Machine-learning estimates, not calculations

the trigonal silver subfluoride (101̄0)/cubic copper(I) iodide (110) interface was studied in ML-estimated r²SCAN+rVV10 (remark: this method failed a lab check: work of separation), where its W_sep equals 0.58 J/m².
the hexagonal Sc₅Ge₃(101̄0)/B₂₇-TiB(001) interface was studied in ML-estimated r²SCAN+rVV10, where its W_sep equals 3.17 J/m².
Within ML-estimated r²SCAN+rVV10, a vanadium(110)/rutile-structured ruthenium dioxide (100) stack (remark: this method has passed no lab check, and failed one on pairs that react) is found to have a W_sep of 5.92 J/m².
Within ML-estimated r²SCAN+rVV10, I4/mcm TlInSe2(100) on P63mc ZnO(10-10) is found to have a W_sep of 0.47 J/m².
the fcc actinium(100)/orthorhombic zirconium monosilicide (010) interface was studied in ML-estimated r²SCAN+rVV10, where its W_sep equals 1.98 J/m².
Within ML-estimated r²SCAN+rVV10, the pyrite-type copper disulfide (110)/rhombohedral KErS₂(101̄4) interface (remark: this method failed a lab check: work of separation) is found to have a W_sep of 0.61 J/m².
Within ML-estimated r²SCAN+rVV10, the tetragonal calcium molybdate (001)/X₁-La₂SiO₅(100) interface is found to have a W_sep of 0.8 J/m².
Within ML-estimated r²SCAN+rVV10, the orthorhombic Ru₄Si₃(001)/orthorhombic nickel germanide (101) interface is found to have a W_sep of 3.42 J/m².
Within ML-estimated r²SCAN+rVV10, Cu3Au(111) on TiSi2(010) (C54 structure) (remark: this method has passed no lab check, and failed one on pairs that react) is found to have a W_sep of 3.02 J/m².
Within ML-estimated r²SCAN+rVV10, the tetragonal zirconia(100)/cubic strontium oxide (100) interface is found to have a W_sep of 1.82 J/m².
Within ML-estimated r²SCAN+rVV10, the cubic TiRu(100)/monoclinic niobium pentoxide (001) interface (remark: this method failed a lab check: work of separation) is found to have a W_sep of 3.06 J/m².
a niobium(110)/V-terminated A15-structured trivanadium silicide (111) stack was studied in ML-estimated r²SCAN+rVV10 (remark: this method has passed no lab check, and failed one on pairs that react), where its W_sep equals 4.35 J/m².
Within ML-estimated r²SCAN+rVV10, Pm-3n V3Sn(100) on P-43m Cu3NbSe4(100) (remark: this method failed a lab check: work of separation) is found to have a W_sep of 1.55 J/m².
Within ML-estimated r²SCAN+rVV10, the rutile ruthenium dioxide (100)/orthorhombic chromium monoboride (021) interface is found to have a W_sep of 4.88 J/m².
Within ML-estimated r²SCAN+rVV10, the cubic HoTl(110)/α-Ga(001) interface is found to have a W_sep of 1.9 J/m².
Within ML-estimated r²SCAN+rVV10, K(110) on TaB(111) (CrB structure) (remark: this method has passed no lab check, and failed one on pairs that react) is found to have a W_sep of 1.06 J/m².
Within ML-estimated r²SCAN+rVV10, the cubic SrTl(110)/perovskite yttrium scandate (001) interface (remark: this method failed a lab check: work of separation) is found to have a W_sep of 1.43 J/m².
Within ML-estimated r²SCAN+rVV10, the hexagonal thulium(101̄0)/titanium dioxide (100) [P4₂/mnm] interface (remark: this method failed a lab check: work of separation) is found to have a W_sep of 3.01 J/m².
I4/mcm Pt3Ge(101) on R32 Ni3S2(10-11) was studied in ML-estimated r²SCAN+rVV10, where its W_sep equals 1.84 J/m².
Within ML-estimated r²SCAN+rVV10, the ferroelectric orthorhombic hafnium oxide (110)/cubic cadmium selenide (110) interface is found to have a W_sep of 0.78 J/m².
Cmcm NiB(010) on I4/mmm CaO2(001) was studied in ML-estimated r²SCAN+rVV10 (remark: this method failed a lab check: work of separation), where its W_sep equals 0.77 J/m².
Cmmm Nb5B6(010) on I4/mmm In(101) was studied in ML-estimated r²SCAN+rVV10, where its W_sep equals 2.92 J/m².
Within ML-estimated r²SCAN+rVV10, the L21 Co₂FeAl(110)/tetragonal Y₂BiO₂(103) interface is found to have a W_sep of 1.84 J/m².
the orthorhombic zinc orthostannate (010) [spinel (110)]/orthorhombic chromium sulfide bromide (001) interface was studied in ML-estimated r²SCAN+rVV10, where its W_sep equals 0.33 J/m².
the cubic germanium telluride (100)/tetragonal barium hydride iodide (001) interface was studied in ML-estimated r²SCAN+rVV10, where its W_sep equals 0.2 J/m².
Within ML-estimated r²SCAN+rVV10, Cmc21 Si2N2O(100) on I41/amd ScPO4(110) is found to have a W_sep of 1.93 J/m².
Within ML-estimated r²SCAN+rVV10, the orthorhombic BaPdS₂(110)/cubic barium fluoride (110) interface is found to have a W_sep of 0.6 J/m².
the rock-salt PaAs(100)/hexagonal cadmium sulfide (101̄0) interface was studied in ML-estimated r²SCAN+rVV10 (remark: this method failed a lab check: work of separation), where its W_sep equals 1.06 J/m².
the tetragonal pentaniobium trisilicide (110)/monoclinic zinc metavanadate (201) interface was studied in ML-estimated r²SCAN+rVV10 (remark: this method failed a lab check: work of separation), where its W_sep equals 2.97 J/m².
Within ML-estimated r²SCAN+rVV10, the tetragonal cobalt distannide (101)/orthorhombic BaPd(111) interface is found to have a W_sep of 1.48 J/m².
Within ML-estimated r²SCAN+rVV10, Li(110) on HfSi2(101) (C49 structure) (remark: this method has passed no lab check, and failed one on pairs that react) is found to have a W_sep of 1.99 J/m².
Within ML-estimated r²SCAN+rVV10, a tungsten(110)/Y-terminated aluminium diboride-structured yttrium diboride (0001) stack (remark: this method has passed no lab check, and failed one on pairs that react) is found to have a W_sep of 3.33 J/m².